# Output of a DFT surrogate for possibly hypothetical materials (not simulated directly)

When ZnSbAsO6 in Cc (at 300 K) is calculated with ML-r²SCAN, the lattice thermal conductivity without isotope scattering is 7.1 W/m·K.
We ran ML-r²SCAN on TaIrBa₂O₆ in #225 (for T = 300 K) and found that its lattice thermal conductivity without isotope scattering is 10.6 W/m·K.
We ran ML-r2SCAN+rVV10 on NbAg₃Te₄ in #215 (for T = 300 K) and found that its lattice thermal conductivity without isotope scattering is 2.37 W/m·K.
We ran ML-r²SCAN on Li₂Si₂O₅ in #14 (for T = 300 K) and found that its lattice thermal conductivity without isotope scattering is 8.5 W/m·K.
We ran ML-r²SCAN on TaLi₇O₆ in #146 and found that its directionally averaged lattice thermal conductivity κ_l at 300 K for a monoisotopic composition (Peierls–Boltzmann equation, r2SCAN) is 3.8 W/m·K.
We ran ML-r²SCAN on Ag₄N₂O₇ in #2 (for T = 300 K) and found that its lattice thermal conductivity without isotope scattering is 0.59 W/m·K.
When Bi₂Na₂K₃Cs in #156 is calculated with ML-r²SCAN, the directionally averaged lattice thermal conductivity κ_l at 300 K for a monoisotopic composition (Peierls–Boltzmann equation, r2SCAN) is 0.54 W/m·K.
We ran ML-r²SCAN on Pd₃Rb₂S₄ in #70 (for T = 300 K) and found that its lattice thermal conductivity without isotope scattering is 1.78 W/m·K.
When AgIn₂Mg₂Sb₂AsSe₄ in #160 is calculated with ML-r2SCAN+rVV10, the directionally averaged lattice thermal conductivity κ_l at 300 K for a monoisotopic composition (Peierls–Boltzmann equation, r2SCAN) is 1.63 W/m·K.
When YGa3O6 in P42/nmc (at 300 K) is calculated with ML-r²SCAN, the lattice thermal conductivity without isotope scattering is 4.9 W/m·K.
We ran ML-r²SCAN on AlYF₆ in #148 (for T = 300 K) and found that its lattice thermal conductivity without isotope scattering is 2.45 W/m·K.
When CoAl₄LuAsP₉ in #44 (for T = 300 K) is calculated with ML-r²SCAN, the lattice thermal conductivity without isotope scattering is 8.1 W/m·K.
We ran ML-r2SCAN+rVV10 on Bi₂AuNa₅ in #166 (for T = 300 K) and found that its lattice thermal conductivity without isotope scattering is 0.70 W/m·K.
We ran ML-r²SCAN on Li₆YbB₃O₉ in #14 (for T = 300 K) and found that its lattice thermal conductivity without isotope scattering is 2.70 W/m·K.
We ran ML-r²SCAN on WZnO₄ in #2 (temperature: 300) and found that its directionally averaged lattice thermal conductivity κ_l at 300 K for a monoisotopic composition (Peierls–Boltzmann equation, r2SCAN) is 1.67 W/m·K.
We ran ML-r2SCAN+rVV10 on Ga₂TeS₂ in #109 (for T = 300 K) and found that its lattice thermal conductivity without isotope scattering is 4.7 W/m·K.